A fitted model's guesses for real and hypothetical materials.

Within ML-r2SCAN, neutral V(Ga) in tetragonal GaLaSb2 [I-42d] (Ga-rich) is found to have a formation energy of 1.0 eV. Within ML-r2SCAN+rVV10, neutral V(As) in rhombohedral RhAsO [R3] (As-rich) is found to have a formation energy of 3.1 eV. Neutral V(Zn) in tetragonal Zn2Mg3O5 [I4/mmm] (Zn-rich) was studied in ML-r2SCAN, where its formation energy equals 4.5 eV. Neutral V(Se) in monoclinic AlYSe3 [P2_1/c] (Se-rich) was studied in ML-HSE06+D3, where its formation energy equals 3.2 eV. Neutral V(O) in orthorhombic MoAg2O4 [Fddd] (O-rich) was studied in ML-r2SCAN, where its formation energy equals 3.5 eV. Within ML-r2SCANh, neutral V(Br) in rhombohedral Ca2PBr [R-3m] (Br-rich) is found to have a formation energy of 4.3 eV. Within ML-r2SCAN, a neutral Se vacancy in BiYSe [P4/nmm] (Se-rich) is found to have a formation energy of 4.0 eV. Neutral V(Mg) in orthorhombic Cr2Mg3Ca3O12 [Ama2] (Mg-rich) was studied in ML-r2SCAN, where its formation energy equals 8.2 eV. Within ML-r2SCAN, a neutral Ta vacancy in BiTaO4 [P-1] (Ta-rich) is found to have a formation energy of 14.6 eV. Neutral V(N) in monoclinic Zr3Hf2YN6 [C2/m] (N-rich) was studied in ML-r2SCAN, where its formation energy equals 3.7 eV. A neutral S vacancy in Ta6NbPdS [P4/nmm] (S-rich) was studied in ML-r2SCAN+rVV10, where its formation energy equals 3.4 eV. Within ML-r2SCAN, neutral V(N) in triclinic C19H15N3O [P-1] (N-rich) is found to have a formation energy of 1.3 eV. Neutral V(Se) in orthorhombic Te2SeO7 [Pmn2_1] (Se-rich) was studied in ML-r2SCAN+rVV10, where its formation energy equals 5.2 eV. Neutral V(Nb) in monoclinic Nb6Ta2LaC9 [P2_1/m] (Nb-rich) was studied in ML-r2SCAN, where its formation energy equals 3.6 eV. A neutral Ir vacancy in Ir6O13 [C2/m] (Ir-rich) was studied in ML-r2SCAN+U, where its formation energy equals 3.3 eV. Within ML-r2SCAN, neutral V(Cu) in monoclinic CuMn2Ca2O5 [Pm] (Cu-rich) is found to have a formation energy of 0.4 eV. Within ML-r2SCAN, neutral V(Ge) in rhombohedral FeGe2As [R3m] (Ge-rich) is found to have a formation energy of 0.6 eV. Neutral V(P) in tetragonal Co2BaP2 [I4/mmm] (P-rich) was studied in ML-r2SCAN, where its formation energy equals 3.4 eV. Neutral V(O) in tetragonal Pt2GdO4 [I4_1/a] (O-rich) was studied in ML-r2SCAN, where its formation energy equals 3.1 eV. A neutral Li vacancy in Li2ZrTeS2 [C2/m] (Li-rich) was studied in ML-r2SCAN+rVV10, where its formation energy equals 2.6 eV. Within ML-r2SCAN, neutral V(O) in tetragonal Ag8Ba2O11 [I4/mmm] (O-rich) is found to have a formation energy of 0.6 eV. Within ML-r2SCAN+U, a neutral Ba vacancy in BaBi2S(IS4)2 [C2] (Ba-rich) is found to have a formation energy of 7.2 eV. Neutral V(Sr) in monoclinic Bi2BeMg2Li6Sr [C2/m] (Sr-rich) was studied in ML-r2SCAN, where its formation energy equals 2.2 eV. Neutral V(Si) in orthorhombic Si2Ga3Zn [Cmmm] (Si-rich) was studied in ML-r2SCAN, where its formation energy equals 0.3 eV.